Predictions of a model fitted to DFT for materials that may not exist (not first-principles results).

When Al on Be's site in ZnBeSe2 (I-42d) (in the growth that favours it most) is calculated with ML-r2SCAN with HSE06 band edges (remark: further charges may be stable), the formation energy for EF in the middle of the band gap is 0.3 eV. We ran ML-r2SCAN with HSE06 band edges on S vacancy in La3VZn4SnAuS12 (P63) (in the growth that favours it most) (remark: further charges may be stable) and found that its formation energy for EF in the middle of the band gap is 1.8 eV. When a C atom occupying a P lattice site in HgP14Pb (Pnma) (at the defect's most favorable μ limit) is calculated with ML-r2SCAN with HSE06 band edges (remark: further charges may be stable), the formation energy for EF in the middle of the band gap is 1.9 eV. When I on O's site in Li3PO4 (Pmn21) (in the growth that favours it most) is calculated with ML-r2SCAN with HSE06 band edges (remark: further charges may be stable), the formation energy for EF in the middle of the band gap is 3.3 eV. We ran ML-r2SCAN+rVV10 with HSE06 band edges on an Ag atom occupying a Ga lattice site in GaIn3S4 (C2/m) (at the defect's most favorable μ limit) (remark: further charges may be stable) and found that its formation energy for EF in the middle of the band gap is 1.5 eV. When a F atom occupying a Se lattice site in AgCd2InSe4 (I-42m) (at the defect's most favorable μ limit) is calculated with ML-r2SCAN+rVV10 with HSE06 band edges (remark: further charges may be stable), the formation energy for EF in the middle of the band gap is 1.2 eV. We ran an ML model of the study of a defect (r2SCAN, against HSE06's band edges) on a Cu atom occupying a Zn lattice site in HgO4Zn3 (Pmn21) (remark: further charges may be stable) and found that its defect formation energy for a midgap Fermi level, minimized over the allowed atomic chemical potentials is 0.5 eV. We ran ML-r2SCAN+rVV10 with HSE06 band edges on the S self-interstitial in BaGeS3 (Pnma) (at the defect's most favorable μ limit) (remark: further charges may be stable) and found that its formation energy for EF in the middle of the band gap is 1.1 eV. When Ce on S's site in Tl2SiS3 (P-1) (in the growth that favours it most) is calculated with ML-r2SCAN+rVV10 with HSE06 band edges (remark: further charges may be stable), the formation energy for EF in the middle of the band gap is 2.9 eV. We ran ML-r2SCAN+rVV10 with HSE06 band edges on a F atom occupying a S lattice site in Ba2S4Ti (P21/m) (at the defect's most favorable μ limit) (remark: further charges may be stable) and found that its formation energy for EF in the middle of the band gap is 0.9 eV. We ran ML-r2SCAN with HSE06 band edges on a Se-site vacancy in Cd5S4Se (I-4m2) (at the defect's most favorable μ limit) (remark: further charges may be stable) and found that its formation energy for EF in the middle of the band gap is 1.0 eV. When a Nb atom occupying a Hf lattice site in Ca2HfO4 (Pbam) is calculated with an ML model of the study of a defect (r2SCAN, against HSE06's band edges, with one trapped carrier's self-interaction removed) (remark: further charges may be stable), the defect formation energy for a midgap Fermi level, minimized over the allowed atomic chemical potentials is 0.1 eV. When Li vacancy in LiBS2 (Pna21) (in the growth that favours it most) is calculated with ML-r2SCAN with HSE06 band edges (remark: further charges may be stable), the formation energy for EF in the middle of the band gap is -0.3 eV. When H at an interstitial site in AlGaSc2Te6 (Pmn21) is calculated with an ML model of the study of a defect (r2SCAN, against HSE06's band edges) (remark: further charges may be stable), the defect formation energy for a midgap Fermi level, minimized over the allowed atomic chemical potentials is 1.5 eV. We ran ML-r2SCAN with HSE06 band edges on As on S's site in RhSnS (P21/c) (in the growth that favours it most) (remark: further charges may be stable) and found that its formation energy for EF in the middle of the band gap is 0.8 eV. When a Nb atom occupying a Cu lattice site in enargite-type Cu3PS4 (at the defect's most favorable μ limit) is calculated with ML-r2SCAN with HSE06 band edges (remark: further charges may be stable), the formation energy for EF in the middle of the band gap is 3.9 eV. We ran ML-r2SCAN+rVV10 with HSE06 band edges on a S-on-C antisite in C14H14S2 (P21) (at the defect's most favorable μ limit) (remark: further charges may be stable) and found that its formation energy for EF in the middle of the band gap is 0.6 eV. When an Ac-site vacancy in AcRbSSe (R3m) (at the defect's most favorable μ limit) is calculated with ML-r2SCAN with HSE06 band edges (remark: further charges may be stable), the formation energy for EF in the middle of the band gap is 2.5 eV. We ran ML-r2SCAN+rVV10 with HSE06 band edges on an Er atom occupying a Sr lattice site in HgS2Sr (Pna21) (at the defect's most favorable μ limit) (remark: further charges may be stable) and found that its formation energy for EF in the middle of the band gap is 0.1 eV. We ran an ML model of the study of a defect (r2SCAN, against HSE06's band edges) on Rh at an interstitial site in Al2O5Si (P-1) (remark: further charges may be stable) and found that its defect formation energy for a midgap Fermi level, minimized over the allowed atomic chemical potentials is 6.4 eV. When Si at an interstitial site in GaTe (C2/m) is calculated with an ML model of the study of a defect (r2SCAN+rVV10, against HSE06's band edges) (remark: further charges may be stable), the defect formation energy for a midgap Fermi level, minimized over the allowed atomic chemical potentials is 2.3 eV. When H at an interstitial site in Al3InSb4 (Pmm2) is calculated with an ML model of the study of a defect (r2SCAN+rVV10, against HSE06's band edges) (remark: further charges may be stable), the defect formation energy for a midgap Fermi level, minimized over the allowed atomic chemical potentials is 1.5 eV. When a Bi atom occupying a Sn lattice site in As4Cd2SiSn (I-4) is calculated with an ML model of the study of a defect (r2SCAN+rVV10, against HSE06's band edges) (remark: further charges may be stable), the defect formation energy for a midgap Fermi level, minimized over the allowed atomic chemical potentials is 1.0 eV. We ran ML-r2SCAN with HSE06 band edges on Mg on Pt's site in Ba3MgPtO6 (R-3c) (in the growth that favours it most) (remark: further charges may be stable) and found that its formation energy for EF in the middle of the band gap is -0.4 eV.